formula	symmetry	system	theory	remark	defect formation energy at mid-gap under the most favorable growth conditions [eV]
Sn3GeO8	Immm	Nb dopant on a Sn site (Nb_Sn)	an ML model of the study of a defect (r2SCAN, against HSE06's band edges, with one trapped carrier's self-interaction removed)	further charges may be stable	-0.71